Estimates for ideal, clean interfaces

We ran surrogate r2SCAN+rVV10 on the Ga4GeO8(001) [C2/m]/zinc indium telluride (100) [I-4] interface and found that its work of separation is 0.32 J/m².
We ran surrogate r2SCAN+rVV10 on the cobalt disilicide (110) [Fm-3m]/zirconium disulfide (0001) [P-3m1] interface (remark: this method failed a lab check: work of separation) and found that its work of separation is 0.66 J/m².
When Ca(111) on RuB2(110) (ruthenium diboride structure) is calculated with surrogate r2SCAN+rVV10 (remark: this method has passed no lab check, and failed one on pairs that react), the work of separation is 2.62 J/m².
When the Bi4Se3(0001) [R-3m]/titanium aluminum carbide 312 (0001) [P63/mmc] interface is calculated with surrogate r2SCAN+rVV10, the work of separation is 3.07 J/m².
When the nickel monosilicide (111) [Pnma]/CdZnTe2(100) [P-4m2] [zincblende (110)] interface is calculated with surrogate r2SCAN+rVV10 (remark: this method failed a lab check: work of separation), the work of separation is 1.2 J/m².
When P4132 Mo3Al2C(110) on C2/m MgV2O6(001) is calculated with surrogate r2SCAN+rVV10 (remark: this method failed a lab check: work of separation), the work of separation is 1.95 J/m².
When the distrontium germanide (100) [Pnma]/nickel titanate (10-11) [R-3] interface is calculated with surrogate r2SCAN+rVV10, the work of separation is 1.93 J/m².
We ran surrogate r2SCAN+rVV10 on Cmcm NiB(010) on R-3 La4Ti3O12(01-12) (remark: this method failed a lab check: work of separation) and found that its work of separation is 0.89 J/m².